Predictions of a model fitted to DFT for possibly hypothetical materials

With ML-r²SCAN, we obtain for Mg4ZrAu15 (P4/mmm) a small-sphere absorption in water over the 400–700 nm range of 21.1 μm²/μm³.
With ML-r²SCAN, we obtain for PtGe2In7 (P3m1) a small-sphere absorption in water over the 400–700 nm range of 9.4 μm²/μm³.
Calculations on SnNi2Zn10 (Fmmm) with ML-r²SCAN yield a small-sphere absorption in water over the 400–700 nm range of 9.7 μm²/μm³.
With ML-r²SCAN, we obtain for TiFe5W2 (I4/mmm) a small-sphere absorption in water over the 400–700 nm range of 10.7 μm²/μm³.